# Learned estimates of DFT results for materials that may not exist

| Crystal | Symmetry | Theory | Hole mass [m_e] |
|---|---|---|---|
| bismuth cobalt bromide (BiCoBr6) | C2 | ML-r2SCAN+U+rVV10 | 2.35 |